Estimates from a network trained on simulations for materials that may not exist (not calculations)

Calculations on the interface between Cu$_3$Au (111) and wurtzite-type BeO (11−20) with ML-r²SCAN+rVV10 yield a spacing of 2.40 Å. Calculations on the interface between Hf (0001) and rock salt-type LiCl (110) with ML-r²SCAN+rVV10 yield a spacing of 2.24 Å. With ML-r²SCAN+rVV10, we obtain for Mg(0001) on YB2(10−11) (aluminium diboride structure) a spacing of 2.14 Å. With ML-r²SCAN+rVV10, we obtain for the interface between Ir (111) and Mn5Si3-type Ti$_5$Si$_3$ (10−10) a spacing of 1.79 Å. Calculations on the interface between Pd (111) and Re-terminated rhenium diboride-type ReB$_2$ (0001) with ML-r²SCAN+rVV10 yield a spacing of 2.20 Å. With ML-r²SCAN+rVV10, we obtain for the interface between Tl (0001) and delafossite-type PdCoO$_2$ (01−12) a spacing of 1.89 Å. Calculations on the interface between Al (001) and ζ-Fe2N-type W$_2$C (111) with ML-r²SCAN+rVV10 yield a spacing of 1.37 Å. Calculations on the interface between Cu (111) and spinel-type ZnAl$_2$O$_4$ (001) with ML-r²SCAN+rVV10 yield a spacing of 2.22 Å. With ML-r²SCAN+rVV10, we obtain for Ta(110) on PbWO4(101) (scheelite structure) a spacing of 1.80 Å. With ML-r²SCAN+rVV10, we obtain for the interface between Ti (0001) and fluorite-type CoSi$_2$ (111) a spacing of 1.87 Å. With ML-r²SCAN+rVV10, we obtain for the interface between TiAl (101) and SrO-terminated cubic perovskite-type SrTiO$_3$ (001) a spacing of 2.33 Å. Calculations on Al(001) on Nb2O5(100) (B-type pentoxide structure) with ML-r²SCAN+rVV10 yield a spacing of 1.46 Å. Calculations on NiAl(110) on SnO2(110) (rutile structure) with ML-r²SCAN+rVV10 yield a spacing of 1.51 Å. With ML-r²SCAN+rVV10, we obtain for the interface between Li (110) and Nb-terminated aluminium diboride-type NbB$_2$ (0001) a spacing of 2.51 Å. With ML-r²SCAN+rVV10, we obtain for the interface between Bi (0001) and Ti-terminated orthorhombic perovskite-type CaTiO$_3$ (010) a spacing of 2.70 Å. With ML-r²SCAN+rVV10, we obtain for the interface between Sc (0001) and fluorite-type SrF$_2$ (110) a spacing of 2.30 Å. With ML-r²SCAN+rVV10, we obtain for the interface between Pb (111) and orthorhombic perovskite-type LaScO$_3$ (010) a spacing of 2.11 Å. With ML-r²SCAN+rVV10, we obtain for the interface between Cu$_3$Au (111) and rhombohedral trifluoride-type AlF$_3$ (01−12) a spacing of 2.18 Å. Calculations on the interface between Rh (001) and C40-type TaSi$_2$ (10−11) with ML-r²SCAN+rVV10 yield a spacing of 1.35 Å. With ML-r²SCAN+rVV10, we obtain for AgMg(110) on LaOBr(001) (matlockite structure) a spacing of 3.18 Å. With ML-r²SCAN+rVV10, we obtain for Pb(001) on Zr-ended Zr2SnC(0001) (211 MAX structure) a spacing of 2.51 Å. Calculations on the interface between Ta (110) and monoclinic tungsten trioxide-type WO$_3$ (001) with ML-r²SCAN+rVV10 yield a spacing of 0.99 Å. Calculations on the interface between K (110) and TiSi$_2$ (111) (C49 type) with ML-r²SCAN+rVV10 yield a spacing of 2.31 Å. Calculations on the interface between K (110) and cubic perovskite-type KMgF$_3$ (110) with ML-r²SCAN+rVV10 yield a spacing of 1.94 Å.